{"formula": "amorphous Ge0.49Si0.32Te0.19", "xc": "ML-DFT (r2SCAN)", "remark": "a learned potential made the glass", "static dielectric constant": 19.7}